Machine-learned estimates follow: all values approximate what the named method would give, and none is a calculation or measurement. Some random noise has been added.

The value we adopt for the ML-estimated r2SCAN relaxed work of separation of the Fe(110)-on-TiN(001) (rock salt structure) interface carrying Cl at a coverage of 1/3 ML (remark: not checked against measurements) is 0.48 J/m2.
Density functional theory with ML-estimated r2SCAN+rVV10 puts the relaxed work of separation for an overlayer of TiN(001) on FeSi-type CoSi(001) with Cl at 3.9 atoms per nm² at the buried interface (remark: this method has passed no lab check, and failed one on pairs that react) at 0.9 J/m2.
Using ML-estimated HSE06, we find that the complex binding energy (sum of the two neutral formation energies minus that of the neutral pair) for the 1NN complex of the H_Ge substitutional defect with substitutional Mo on the Ge site in Ge (Fd-3m) is 1.7 eV.
For an extra Au atom between lattice sites and Bi on the O sublattice in adjacent positions in the Y2O3 (Ia-3) lattice, the ML-estimated HSE06 pairing energy (isolated neutral defects minus neutral pair, positive if bound) is 1.14 eV.
According to ML-estimated r2SCAN+rVV10, the relaxed separation work for W(110) on TaN-ended Ta2N(10-11) (ε-Fe2N structure) with 0.70 ML of C between them (remark: this method has passed no lab check, and failed one on pairs that react) equals 3.1 J/m².
